Neural-network predictions for possibly hypothetical materials

ML-r²SCAN predicts that amorphous ZrO<sub>2</sub> with a CoRh metal gate (remark: a learned potential made the glass) has a rigid work of separation of 1.84 J m-2. ML-r²SCAN predicts that amorphous HfO<sub>2</sub> with a crystalline Mo<sub>3</sub>HfC<sub>4</sub> metal gate (remark: a learned potential made the glass) has a rigid work of separation of 1.71 J m-2. ML-r²SCAN gives amorphous HfO<sub>2</sub> with a crystalline TaInC<sub>2</sub> metal gate (remark: a learned potential made the glass) a rigid work of separation of 1.33 J m-2. ML-r²SCAN predicts that amorphous HfSiO<sub>4</sub> with a crystalline V<sub>3</sub>Pb metal gate (remark: a learned potential made the glass) has a rigid work of separation of 1.18 J m-2.